Estimates for ideal, clean interfaces

Calculations on hexagonal TaB2(10-11) grown on CsCl-type ThTe(110) with ML-r2SCAN+rVV10 yield a W_sep of 2.12 J/m².

With ML-r2SCAN+rVV10, we obtain for hcp Lu(10-10) grown on B2 TbMg(100) a W_sep of 2.3 J/m².

With ML-r2SCAN+rVV10, we obtain for monoclinic Sr2Ru3O10(10-1) grown on cubic CdF2(110) (remark: this method failed a lab check: work of separation) a W_sep of 1.19 J/m².

With ML-r2SCAN+rVV10, we obtain for orthorhombic Cu2SnTe3(010) grown on cubic PbSe(110) (remark: this method failed a lab check: work of separation) a W_sep of 0.71 J/m².

Calculations on rhombohedral In6WO12(11-20) grown on hexagonal LiO(0001) with ML-r2SCAN+rVV10 yield a W_sep of 1.39 J/m².

With ML-r2SCAN+rVV10, we obtain for P4/mmm NbRu(111) on P-4m2 AlInP2(112) [zincblende (110)] (remark: this method failed a lab check: work of separation) a W_sep of 2.91 J/m².

With ML-r2SCAN+rVV10, we obtain for cubic SrHg(110) grown on cubic SrCl2(110) (remark: this method failed a lab check: work of separation) a W_sep of 0.52 J/m².

With ML-r2SCAN+rVV10, we obtain for a Pb(111) coating on LaInO3(100) (orthorhombic perovskite structure) (remark: this method failed a lab check: a work of adhesion's change between two substrates) a W_sep of 0.82 J/m².